## MgBaAsF (No. 129), O$_\text{As}$ center
ML-HSE06 results
remark: further charges may be stable
transition level above valence band (+1/0): 2.12 eV

## Gd$_{2}$BiO$_{2}$(103) contact on AlGaN$_{2}$(010) [wurtzite (10-10)], fit 3
ML-r2SCAN+rVV10 with HSE06 band edges results
remark: this method failed a lab check; 4f levels left out
electron barrier: 1.86 eV

## VNb$_{3}$O$_{10}$ (No. 81), 300 K
ML-r²SCAN results
isotopically pure lattice thermal conductivity: 3.3 W/(m K)

## Sc$_{4}$Ni$_{3}$YO$_{12}$ (No. 204)
ML-r²SCAN results
bulk modulus: 200 GPa

## AgGeSbS$_{3}$(011) surface (No. 14)
ML-r²SCAN results
surface energy: 0.21 J/m²

## interface between ScCu and ZnO(10$\bar{1}$0)
ML-r2SCAN with HSE06 band edges results
remark: this method failed a lab check
electron barrier: -0.27 eV

## In2TeO6 (P42/mnm)
ML-r²SCAN results
bulk modulus: 182 GPa

## GaAsP (P content 56.25%)–Al$_{0.3125}$Ga$_{0.6875}$As$_{0.8125}$P$_{0.1875}$ heterointerface, (001) orientation, at the in-plane lattice constant of InAs
ML-HSE06 + spin-orbit coupling results
remark: this method failed a lab check
hole barrier from the first layer into the second: 0.10 eV

## Sc$_{4}$Y$_{5}$ (No. 139)
ML-r²SCAN results
plasma frequency: 2.07 eV

## Au$_{2}$MgF$_{8}$ (No. 14), Se$_\text{F}$ center
ML-r2SCAN with HSE06 band edges results
remark: further charges may be stable
transition level above valence band (0/-1): 3.65 eV

## SnAl$_{4}$GeO$_{9}$ (No. 128)
ML-r²SCAN results
hole mass: 3.9 m_e

## Zr$_{3}$NbAs$_{4}$(0001) surface (No. 194)
an ML model of the study of adsorption in HSE06 (starting from r2SCAN's structures) results
adsorption energy of OH by HSE06: -2.23 eV